{"compound": "Ca1 Cu1 La1 S2 Te1", "space_group": "Cmcm", "method": "ML-HSE06", "predicted VBM–CBM gap [eV]": 1.6}
{"compound": "melt-quenched amorphous Sn0.44Zn0.38In0.18O1.53", "method": "ML-r2SCAN+rVV10", "remark": "a learned potential made the glass", "mass density [g cm⁻³]": 6.4}
{"compound": "F-43m InP(110) on Fm-3m K2Pt(110)", "method": "ML-r2SCAN+rVV10 with HSE06 band edges", "valence band offset of InP with respect to K2Pt [eV]": 0.5}
{"compound": "PdSb2(100)/CuScO2(10-10) interface", "method": "ML-r2SCAN+rVV10 with HSE06 band edges", "remark": "this method failed a lab check", "n-type barrier height [eV]": 2.2}
{"compound": "Pd3B contact to GaN(0001)", "method": "ML-r2SCAN", "interface energy E_int [J m⁻²]": 1.3}
{"compound": "Cu1 Ge1 Se7 Tb3", "space_group": "P63", "method": "ML-vdW-DF-cx", "remark": "4f levels left out", "predicted VBM–CBM gap [eV]": 1.1}
{"compound": "Al2 As6 Ca5", "space_group": "Pbam", "system": "(001) face", "method": "ML-r2SCAN", "VBM depth below vacuum [eV]": 3.1}
{"compound": "melt-quenched amorphous Si0.75Zr0.16In0.09O1.955", "method": "ML-r2SCAN+rVV10", "remark": "a learned potential made the glass", "mass density [g cm⁻³]": 3.0}
{"compound": "Ag2CdZn3Ga2S8", "space_group": "P1", "system": "Hg on Zn's site, in the growth that favours it most", "method": "ML-r2SCAN with HSE06 band edges", "remark": "further charges may be stable", "formation energy with the Fermi level at midgap [eV]": 0.1}
{"compound": "ScBi2BIr2O12", "space_group": "P-1", "method": "ML-r2SCAN+rVV10", "ΔH_f [eV per atom]": -1.6}
{"compound": "Cd1 Cu2 Ge1 S4", "space_group": "Pmn21", "system": "Mg incorporated on the Cu sublattice", "method": "ML-HSE06", "remark": "further charges may be stable", "donor level (+1/0) above E_v [eV]": 1.7}
{"compound": "Fe3 Ge3 Pt4 Si4", "space_group": "R3", "system": "Pt_Fe + Fe_Pt antisite pair, charge: 0", "method": "ML-r2SCAN", "site-exchange energy for two neighboring atoms [eV]": 0.2}
{"compound": "K2S", "space_group": "Fm-3m", "method": "ML-r2SCAN+rVV10", "G [GPa]": 10}
{"compound": "N8 Ni1 Ti4 Zn3", "space_group": "C2/m", "system": "at 300 K", "method": "ML-r2SCAN", "isotopically pure κ_ph [W m⁻¹ K⁻¹]": 4}
{"compound": "stack with a mixed oxide of cerium (50%) and dysprosium (50%) between amorphous SiO2 and amorphous HfO2", "method": "ML-r2SCAN", "remark": "a learned potential made the glass; this method failed a lab check; the HfO2 is largely crystalline", "V_th shift [V]": -0.44}
{"compound": "Cu1 Li1 O2", "space_group": "Fd-3m", "system": "(100) face", "method": "ML-r2SCAN+U", "VBM depth below vacuum [eV]": 5.8}
{"compound": "KNbO3/CaZr0.75Ti0.25O3 on KTa0.25Nb0.75O3(001)", "method": "an ML model of a dielectric-dependent hybrid+SOC", "remark": "this method failed a lab check", "conduction band offset of CaZr0.75Ti0.25O3 with respect to KNbO3 [eV]": 1.7}
{"compound": "bilayer VOTe2", "method": "ML-r2SCAN+rVV10", "remark": "this method failed a lab check", "W_sep [J m⁻²]": 0.37}
{"compound": "amorphous Ta67Ti18Zr15 oxide", "method": "ML-r2SCAN+rVV10", "remark": "a learned potential made the glass", "mass density [g cm⁻³]": 6.8}
{"compound": "Sn12H10O4PbS2", "space_group": "C2/c", "method": "ML-r2SCAN+rVV10", "average electron effective mass [m0]": 0.5}
{"compound": "Ge3 Li4 Mn9 Si23", "space_group": "P-6m2", "method": "ML-r2SCAN, quasi-harmonic to first order", "direction-averaged linear expansion coefficient α_L(300 K) computed with the r2SCAN functional [ppm/°C]": 11}
{"compound": "Cu7 Hg2 Ta8", "space_group": "R3", "method": "ML-r2SCAN", "incompressibility [GPa]": 173}
{"compound": "Nb1 O5 Ta1", "space_group": "I4122", "system": "O diffusing interstitially, ion charge: 2, path: the easiest", "method": "ML-r2SCAN on a learned potential's paths", "migration energy barrier [eV]": 1.1}
{"compound": "Al1 Pt12 Sn3", "space_group": "P4/mmm", "system": "(001) face", "method": "ML-PBEsol", "work function φ [eV]": 4.8}